Estimated by a model fitted to DFT

Crystal	Theory	Remark	Work of separation [J/m²]
TbHg(110) covered by Sn(101)	ML-r2SCAN+rVV10	-	1.72
Fm-3m NbN(100) on I41/a BaAu2O4(101)	ML-r2SCAN+rVV10	this method failed a lab check: work of separation	1.3
MgSiAs₂(001) covered by InN(101̄0)	ML-r2SCAN+rVV10	-	1.73
ZnSnF₆(011̄2) covered by CuInS₂(101)	ML-r2SCAN+rVV10	-	0.55
P63/mmc Zr(0001) on Fm-3m Cs2ZrCl6(111)	ML-r2SCAN+rVV10	this method failed a lab check: work of separation	0.6
Pt(111) on BaO(110) (rock salt structure)	ML-r2SCAN+rVV10	this method failed a lab check: a work of adhesion's change between two substrates	1.47
C2/m AlNbO4(110) on I4/mmm CsAuCl3(112)	ML-r2SCAN+rVV10	-	0.47
MgPd(110) covered by bcc W(110)	ML-r2SCAN+rVV10	-	4.02
HfO₂(010) [Pbca] covered by Fe₃O₄(100)	ML-r2SCAN+rVV10	this method failed a lab check: work of separation	1.62
W(110)/Ti-ended CaTiO₃(010) (orthorhombic perovskite structure)	ML-r2SCAN+rVV10	this method failed a lab check: a work of adhesion's change between two substrates	2.67
Fm-3m Al(111) on Pm-3m YZn(111)	ML-r2SCAN+rVV10	-	2.28
LuNbO₄(110) covered by CoPt(100)	ML-r2SCAN+rVV10	this method failed a lab check: work of separation	1.11
Os(0001)/Ni₂Si(100) (Co2Si structure)	ML-r2SCAN+rVV10	this method has passed no lab check, and failed one on pairs that react	4.42
Rh(111)/BiOCl(001) (matlockite structure)	ML-r2SCAN+rVV10	this method failed a lab check: a work of adhesion's change between two substrates	0.58
InSb(110) covered by Ti₃B₄(001)	ML-r2SCAN+rVV10	this method failed a lab check: work of separation	1.94
Fd-3m NdMg2(100) on Fm-3m KF(100)	ML-r2SCAN+rVV10	this method failed a lab check: work of separation	0.52